# Properties predicted by machine learning for real and hypothetical materials (not calculations)

According to ML-r²SCAN, trigonal Si5TaO3 (P31m) has a Young's modulus (Y) of 147 GPa.